- NiMo<sub>2</sub>O<sub>6</sub> [P4<sub>2</sub>/mnm]: ML-r2SCAN+U shifted to the HSE06 gap RI at 589 nm (polarization ⊥ c) 3.26
- ordered Ba<sub>1.5</sub>Ca<sub>0.5</sub>PN<sub>3</sub> [P-3m1]: ML-r2SCAN shifted to the HSE06 gap RI at 589 nm (polarization ⊥ c) 2.23